Crystal, Symmetry, Functional, Plasma frequency [eV]
LaPd2, P-62m, ML-r²SCAN, 3.02
La2Y6Ni21Pt4Rh, P4/mmm, ML-r²SCAN, 2.56
Pb2P3O10, Cm, ML-r²SCAN, 1.11
Mg13Sc2Ag2Bi2Rh12, C2/m, ML-r²SCAN, 3.33